Machine-learning estimates, not calculations

1. polar orthorhombic HfO2, first-neighbour pair formed by a single Y atom replacing Hf and Cd occupying one Hf site: estimated HSE06 charge-conserving binding energy for Cd_Hf(+1) + Y_Hf(0) → Cd_Hf–Y_Hf(+1) 0.73 eV
2. α-quartz SiO2, O on Si's site next to Te on O's site: estimated HSE06 binding energy (positive if they attract) (O_Si(0) + Te_O(0) → O_Si–Te_O(0)) 3.69 eV
3. silicon, Pt_Si-Mn_i complex: surrogate HSE06 association energy for Pt_Si(-1) + Mn_i(0) → Pt_Si–Mn_i(-1) 1.46 eV
4. alpha-Al2O3 (R-3c), Be_Al-Si_Al pair: ML-HSE06 binding energy with the Fermi level at the conduction band's bottom -0.57 eV